Estimates from a network trained on simulations for possibly hypothetical materials

At the ML-r2SCAN level, Ba$_{3}$Mn$_{2}$In$_{12}$Fe$_{3}$Pd$_{8}$ in P4/nmm shows a size of the spin polarisation at Fermi level of 0.5 %.